Properties predicted by machine learning for materials that may not exist (not first-principles results).

crystal; symmetry; system; functional; remark; result
Ir4Ga3Si; R-3m, no. 166; (10-11) surface; ML-r2SCAN meta-GGA; -; workfunction 4.85 eV
dysprosium metaborate; Ibca, no. 73; -; ML-r2SCAN meta-GGA; -; formation energy from the elements -2.96 eV atom⁻¹
Pt4RuNb; C2/m, no. 12; -; ML-r2SCAN meta-GGA; -; estimated bandgap 0.00 eV
WPOxNy glass (W:P = 73:27, O:N = 73:27); -; -; ML-r2SCAN+rVV10; a learned potential made the glass; material density 6.12 g/cm³
YTbSrSe4; P2_13, no. 198; -; ML-r2SCAN+rVV10; -; electron effective mass m* 1.04 m_0
Cu (001) coating on CaTiO3 (100); -; -; ML-r2SCAN+rVV10; this method failed a lab check; work of separation W_sep 1.05 J/m²
NpTl2RbF8; I-4m2, no. 119; -; ML-HSE06 hybrid DFT; -; estimated bandgap 2.00 eV
Ni2BN2I; P2_1/m, no. 11; -; ML-HSE06 hybrid DFT; -; optical dielectric constant 5.56